Machine-learning estimates, not calculations

Pt (space group Fm-3m), He on interstitial sites, fcc by ML-predicted r2SCAN => migration energy 0.46 eV
SiC (space group P63mc), vanadium migration by the vacancy mechanism, 4H, on C's site, paired with a vacancy of C, charge +1 by estimated DFT-HSE06 => migration barrier 5.15 eV
zinc-blende GaAs, Fe_Ga + V_Ga complex carrying total charge -3 by ML-r2SCAN => long-range migration barrier 1.96 eV
ZnO, N in interstitial configuration, q = -3, wurtzite by surrogate r2SCAN => energy barrier for diffusion (excluding formation) 1.71 eV
monoclinic ZrO2, Si on interstitial sites carrying total charge +2 by estimated HSE06 => energy barrier for diffusion (excluding formation) 2.63 eV
GaSb (space group F-43m), S migration by the interstitial mechanism, zinc-blende, charge -2 by ML-estimated r2SCAN => rate-limiting migration barrier 1.1 eV
HfO2, B substituting Hf and migrating via a Hf vacancy [-5], monoclinic by ML-estimated HSE06 => energy barrier for diffusion (excluding formation) 2.42 eV
MgO, Nb interstitial in charge state +2, rock-salt by surrogate r2SCAN => kinetic barrier to long-range diffusion 1.31 eV
ZnS, vacancy-assisted Ni on Zn sites (with V_Zn) carrying total charge 0, zinc-blende by ML-predicted r2SCAN => hopping barrier for long-range diffusion 1.58 eV
bixbyite In2O3, Sr_int carrying total charge +2 by surrogate HSE06 => migration energy 1.71 eV
Cu (space group Fm-3m), vanadium migration by the vacancy mechanism, fcc, on Cu's site, paired with a vacancy of Cu by ML-DFT (r2SCAN) => migration barrier 0.73 eV
GaN, interstitial Cd atom in charge state +2, wurtzite by surrogate r2SCAN => migration barrier 0.96 eV
GeO2, C on interstitial sites with charge -2, rutile by estimated r2SCAN => hopping barrier for long-range diffusion 1.8 eV
ZrN (space group Fm-3m), B migration by the vacancy mechanism, rock-salt, on Zr's site, paired with a vacancy of Zr by ML-estimated r2SCAN => migration enthalpy 2.86 eV
germanium, interstitially diffusing Ag in charge state +2 by estimated r2SCAN => energy barrier for diffusion (excluding formation) 0.45 eV
TiO2 (space group I41/amd), +1 state of I(i), anatase by estimated r2SCAN => migration barrier 1.08 eV